Surrogate-model predictions

{"compound": "In(101) on HfGeO4(112) (scheelite structure)", "method": "surrogate r²SCAN+rVV10", "remark": "this method failed a lab check: a work of adhesion's change between two substrates", "W_sep [J m-2]": 1.22}
{"compound": "cubic K(111)/hexagonal Hf(0001)", "method": "surrogate r²SCAN+rVV10", "W_sep [J m-2]": 1.02}
{"compound": "cubic TaN(100)/cubic Pb(100)", "method": "surrogate r²SCAN+rVV10", "W_sep [J m-2]": 1.13}
{"compound": "tetragonal FePt(001)/tetragonal MoO2(001)", "method": "surrogate r²SCAN+rVV10", "W_sep [J m-2]": 2.59}